Q: What does ML-HSE06 give for glassy Sc0.65Si0.35O0.96N0.47 (remark: a learned potential made the glass)?
A: The estimated electronic gap counting tail states is 4.0 eV.